Formula; Symmetry; Functional; r2SCAN-calculated gap in the absence of spin-orbit effects [eV]
triclinic NaBeSi2H3N2O4; P1; ML-DFT (r2SCAN); 5.35
rhombohedral KRbCuAs; R3; ML-DFT (r2SCAN); 1.24